## amorphous GeO2-TiO2-HfO2-La2O3 (molar ratio 52.6:22.1:20:5.3)
ML-r²SCAN results
remark: a learned potential made the glass
static relative permittivity ε_r: 13.3